Estimates, from a fitted model

For each compound: ML-estimated C44 [GPa]; ML-estimated linear thermal expansion coefficient [10⁻⁶/K]
tantalum cobalt chloride (TaCoCl$_{5}$): 9.2 25
cerium terbium carbide (Ce$_{1.9}$Tb$_{0.1}$C$_{2.566}$): 37.6 9
OW$_{2}$: 94 6.6
Yb-V compound YbV$_{2}$: 23.2 10
Sn-Pt compound Sn$_{2.2}$Pt$_{1.8}$ [Pm-3m]: 41.1 11
Ba-Li-Cd compound BaLiCd$_{12}$: 23.2 26
La$_{2}$C$_{2.7845}$Co$_{0.1466}$: 35.9 10
dolomite-type SrMg(CO$_{3}$)$_{2}$: 33.9 15
iron manganese oxide (Fe$_{0.8676}$Mn$_{0.0754}$O): 52 12
MnTl: 33.7 23
ZrPb3: 28.5 19
aluminum monotelluride (AlTe): 13.5 16
Cs$_{2}$SBr$_{6}$: 8.5 42
Si$_{23}$Pd$_{4}$ [Pm-3n]: 49.4 7.8
N$_{4}$Ti$_{3}$ [P6$_{3}$/m]: 140 9
ErMn2Co4Ge6 [P6/mmm]: 82 11